Machine-learning estimates, not calculations

Calculations on the hexagonal Ti2AlC(0001)/orthorhombic BaPdS2(110) interface with ML-r²SCAN+rVV10 (remark: this method failed a lab check: work of separation) yield a work of separation W_sep of 3.47 J/m^2. Calculations on the tetragonal Ni3P(110)/orthorhombic ZrPtGe(001) interface with ML-r²SCAN+rVV10 yield a work of separation W_sep of 2.9 J/m^2. With ML-r²SCAN+rVV10, we obtain for the hexagonal Tm(0001)/cubic Rb2TeCl6(111) interface (remark: this method failed a lab check: work of separation) a work of separation W_sep of 2.18 J/m^2. With ML-r²SCAN+rVV10, we obtain for the Td-WTe2(001)/rhombohedral CdCl2(0001) interface (remark: this method failed a lab check: work of separation) a work of separation W_sep of 0.21 J/m^2. With ML-r²SCAN+rVV10, we obtain for the fcc Au(110)/trigonal GeO2(10-11) interface (remark: this method failed a lab check: work of separation) a work of separation W_sep of 1.33 J/m^2. Calculations on Sr(111)/V-terminated A15-type V3Si(111) with ML-r²SCAN+rVV10 (remark: this method has passed no lab check, and failed one on pairs that react) yield a work of separation W_sep of 1.66 J/m^2. With ML-r²SCAN+rVV10, we obtain for Ibam Ba2ZnAs2(010) on Pnma Ca3SiO(001) a work of separation W_sep of 0.8 J/m^2. Calculations on the B2 YAg(100)/trigonal Ho2O2Se(01-11) interface with ML-r²SCAN+rVV10 (remark: this method failed a lab check: work of separation) yield a work of separation W_sep of 2.18 J/m^2. Calculations on Cmce Bi2TeO6(010) on Cmc21 SrBi2Ta2O9(100) with ML-r²SCAN+rVV10 yield a work of separation W_sep of 2.52 J/m^2. Calculations on the cubic TbHg(110)/cubic TaC(100) interface with ML-r²SCAN+rVV10 yield a work of separation W_sep of 2.17 J/m^2. Calculations on the cubic SrMg(100)/cubic MgSe2(100) interface with ML-r²SCAN+rVV10 (remark: this method failed a lab check: work of separation) yield a work of separation W_sep of 3.32 J/m^2. With ML-r²SCAN+rVV10, we obtain for the cubic HfW2(111)/trigonal TiSe2(0001) interface a work of separation W_sep of 2.6 J/m^2. With ML-r²SCAN+rVV10, we obtain for Al(001)/MoSi-terminated A15-type Mo3Si(001) (remark: this method has passed no lab check, and failed one on pairs that react) a work of separation W_sep of 2.96 J/m^2. With ML-r²SCAN+rVV10, we obtain for the cubic GeTe(110)/tetragonal PbClF(001) interface a work of separation W_sep of 0.35 J/m^2. With ML-r²SCAN+rVV10, we obtain for Pm-3m ZrIr3(111) on F-43m CdTe(111)A (remark: this method failed a lab check: work of separation) a work of separation W_sep of 1.66 J/m^2. With ML-r²SCAN+rVV10, we obtain for the tetragonal Sr2Nb5O9(001)/cubic Ca(100) interface a work of separation W_sep of 1.59 J/m^2. With ML-r²SCAN+rVV10, we obtain for the antiperovskite Ti3InN(110)/pyrite-type CuS2(110) interface a work of separation W_sep of 4.94 J/m^2. With ML-r²SCAN+rVV10, we obtain for the fcc Ni(100)/rhombohedral Pd20Te7(11-20) interface a work of separation W_sep of 3.25 J/m^2. With ML-r²SCAN+rVV10, we obtain for Sc(0001)/Y-terminated aluminium diboride-type YB2(11−21) (remark: this method has passed no lab check, and failed one on pairs that react) a work of separation W_sep of 2.07 J/m^2. Calculations on the cubic RbAu(110)/cubic K2PtCl6(110) interface with ML-r²SCAN+rVV10 yield a work of separation W_sep of 0.59 J/m^2. Calculations on the A15 Nb3Au(100)/fcc Au(100) interface with ML-r²SCAN+rVV10 yield a work of separation W_sep of 3.7 J/m^2. With ML-r²SCAN+rVV10, we obtain for Cu3Au(111)/Y-terminated aluminium diboride-type YB2(0001) (remark: this method has passed no lab check, and failed one on pairs that react) a work of separation W_sep of 2.93 J/m^2. Calculations on the hexagonal GaN(11-20)/monoclinic YTaO4(001) interface with ML-r²SCAN+rVV10 yield a work of separation W_sep of 2.31 J/m^2. Calculations on the rhombohedral Ge4As2Te7(0001)/rhombohedral MgPSe3(0001) interface with ML-r²SCAN+rVV10 yield a work of separation W_sep of 0.23 J/m^2.